Estimated by a model fitted to DFT

Calculations on a V_N vacancy beside In on the Al site in wurtzite AlN with estimated HSE06 yield an equilibrium binding energy at mid-gap of 0.83 eV.
With ML-HSE06, we obtain for a single Cd atom replacing Zn with an extra S atom between lattice sites as its nearest neighbour in zinc-blende ZnS in F-43m an energy gain upon Cd_Zn(0) + S_i(+2) → Cd_Zn–S_i(+2) of 0.22 eV.
Calculations on a single Ca atom replacing Sn and a single Si atom replacing Sn on neighbouring sites in rutile SnO2 in P42/mnm with estimated HSE06 yield a fixed-charge binding energy for Ca_Sn(0) + Si_Sn(0) → Ca_Sn–Si_Sn(0) of 1.09 eV.
With ML-predicted HSE06, we obtain for Ag occupying one Si site adjacent to a vacancy on the Si sublattice in c-Si a neutral complex dissociation energy of 3.02 eV.